Estimated by a model fitted to DFT

{"formula": "C2/c ZrMo2O8(20-1) on Cmc21 Rb2Se3(110)", "xc": "ML-predicted r²SCAN+rVV10", "work of separation [J/m²]": 0.7}
{"formula": "TiB(101) [Pnma]/Co(10-10) [P6_3/mmc]", "xc": "ML-predicted r²SCAN+rVV10", "work of separation [J/m²]": 4.24}
{"formula": "ThN(100) [Fm-3m]/FeCo(110) [Pm-3m]", "xc": "ML-predicted r²SCAN+rVV10", "work of separation [J/m²]": 2.7}
{"formula": "I4/mmm Mn2Au(001) on I4/mmm NbGa3(112)", "xc": "ML-predicted r²SCAN+rVV10", "work of separation [J/m²]": 2.91}
{"formula": "BaTiF6(10-10) [R-3m]/Cs2ZrCl6(100) [Fm-3m]", "xc": "ML-predicted r²SCAN+rVV10", "work of separation [J/m²]": 0.33}
{"formula": "Pt(001) bonded to rock salt-structured HfN(001)", "xc": "ML-predicted r²SCAN+rVV10", "remark": "this method has passed no lab check, and failed one on pairs that react", "work of separation [J/m²]": 4.62}
{"formula": "ThNi2(10-10) [P6/mmm]/ScAs(100) [Fm-3m]", "xc": "ML-predicted r²SCAN+rVV10", "work of separation [J/m²]": 2.75}
{"formula": "Na(111) [Im-3m]/LaSn3(111) [Pm-3m]", "xc": "ML-predicted r²SCAN+rVV10", "work of separation [J/m²]": 0.84}
{"formula": "R-3m CsICl2(01-12) on R-3 CaSnO3(01-12)", "xc": "ML-predicted r²SCAN+rVV10", "work of separation [J/m²]": 0.41}
{"formula": "NbAs(001) [I4_1md]/YMg(100) [Pm-3m]", "xc": "ML-predicted r²SCAN+rVV10", "work of separation [J/m²]": 3.18}
{"formula": "Pd2B(010) [Pnnm]/Nb3Se4(10-10) [P6_3/m]", "xc": "ML-predicted r²SCAN+rVV10", "work of separation [J/m²]": 1.46}
{"formula": "I4/mmm Sr2TiO4(110) on Pnma BaCO3(001)", "xc": "ML-predicted r²SCAN+rVV10", "work of separation [J/m²]": 0.68}
{"formula": "F-43m ScPdSb(110) on P63/mmc K3Bi(10-10)", "xc": "ML-predicted r²SCAN+rVV10", "work of separation [J/m²]": 0.75}
{"formula": "WB(001) [I4_1/amd]/ZrSiS(001) [P4/nmm]", "xc": "ML-predicted r²SCAN+rVV10", "work of separation [J/m²]": 0.96}
{"formula": "InGaAs2(001) [P-4m2] [zincblende (100)]/Ba4As2O(001) [I4/mmm]", "xc": "ML-predicted r²SCAN+rVV10", "work of separation [J/m²]": 1.1}
{"formula": "RuAl(100) [Pm-3m]/SrHCl(001) [P4/nmm]", "xc": "ML-predicted r²SCAN+rVV10", "remark": "this method failed a lab check: work of separation", "work of separation [J/m²]": 1.06}